Estimated by a model fitted to DFT

| compound | method | remark | result |
|---|---|---|---|
| cubic Cs2PtCl6 (111)/rhombohedral Sb2TeSe2 (0001) junction | surrogate r2SCAN+rVV10 | - | ideal work of separation (W_sep) 0.2 J m-2 |
| Pm-3m ZrRh3(111) on Fd-3m LaRh2(111) | surrogate r2SCAN+rVV10 | - | ideal work of separation (W_sep) 3.7 J m-2 |
| orthorhombic TaIrTe4 (001)/cubic YbHg (100) junction | surrogate r2SCAN+rVV10 | - | ideal work of separation (W_sep) 1.5 J m-2 |
| C40-type TaSi2 (0001)/Pd (001) interface | surrogate r2SCAN+rVV10 | this method has passed no lab check, and failed one on pairs that react | separation work 4.6 J m-2 |
| orthorhombic MgSiN2 (010)/HfO2 (010) (Pbca) junction | surrogate r2SCAN+rVV10 | - | ideal work of separation (W_sep) 4.1 J m-2 |
| cubic NaCl (100)/cubic FeS2 (100) junction | surrogate r2SCAN+rVV10 | - | ideal work of separation (W_sep) 0.5 J m-2 |
| tetragonal Ta2Ni (110)/rhombohedral PdCoO2 (01-12) junction | surrogate r2SCAN+rVV10 | - | ideal work of separation (W_sep) 4.2 J m-2 |
| trigonal SrMg2Sb2 (0001)/orthorhombic Si2N2O (100) junction | surrogate r2SCAN+rVV10 | - | ideal work of separation (W_sep) 1.7 J m-2 |
| cubic TiRu (110)/orthorhombic BaNb2O6 (010) junction | surrogate r2SCAN+rVV10 | this method failed a lab check: work of separation | ideal work of separation (W_sep) 1.8 J m-2 |
| orthorhombic Cu3Ge (001)/cubic NbN (100) junction | surrogate r2SCAN+rVV10 | - | ideal work of separation (W_sep) 1.7 J m-2 |
| Pbam Ru5Si3(110) on I-42d ZnGeAs2(110) | surrogate r2SCAN+rVV10 | this method failed a lab check: work of separation | ideal work of separation (W_sep) 2.6 J m-2 |
| Pm-3m ScPt(110) on F-43m BeS(110) | surrogate r2SCAN+rVV10 | this method failed a lab check: work of separation | ideal work of separation (W_sep) 1.4 J m-2 |
| cubic Ir (111)/tetragonal Nb5Te4 (110) junction | surrogate r2SCAN+rVV10 | - | ideal work of separation (W_sep) 2.5 J m-2 |
| I4/mcm Ta2B(211) on Fm-3m ThGe(100) | surrogate r2SCAN+rVV10 | - | ideal work of separation (W_sep) 3.1 J m-2 |
| cubic V3Sb (110)/cubic V3Ge (110) junction | surrogate r2SCAN+rVV10 | - | ideal work of separation (W_sep) 6.5 J m-2 |
| hexagonal Ta4AlC3 (0001)/orthorhombic Li2PdO2 (001) junction | surrogate r2SCAN+rVV10 | this method failed a lab check: work of separation | ideal work of separation (W_sep) 2.7 J m-2 |
| TiAl(101) on InTaO4(010) (wolframite structure) | surrogate r2SCAN+rVV10 | this method failed a lab check: a work of adhesion's change between two substrates | separation work 2.7 J m-2 |
| W (110) (Im-3m)/cubic Ti2C (110) junction | surrogate r2SCAN+rVV10 | - | ideal work of separation (W_sep) 4.3 J m-2 |
| tetragonal Pt2Si (101)/monoclinic ZrTe3 (10-1) junction | surrogate r2SCAN+rVV10 | - | ideal work of separation (W_sep) 1.3 J m-2 |
| tetragonal NiF2 (101)/orthorhombic FeSe2 (101) junction | surrogate r2SCAN+rVV10 | - | ideal work of separation (W_sep) 0.4 J m-2 |
| cubic AcH2 (110)/tetragonal Hf3Si2 (110) junction | surrogate r2SCAN+rVV10 | - | ideal work of separation (W_sep) 1.9 J m-2 |
| R-3m KHoS2(10-11) on Fd-3m C(100) | surrogate r2SCAN+rVV10 | - | ideal work of separation (W_sep) 1.2 J m-2 |
| cubic BaO (100)/TiO2 (112) (I41/amd) junction | surrogate r2SCAN+rVV10 | - | ideal work of separation (W_sep) 0.6 J m-2 |
| cubic YMg (110)/hexagonal LaGa2 (0001) junction | surrogate r2SCAN+rVV10 | - | ideal work of separation (W_sep) 2.6 J m-2 |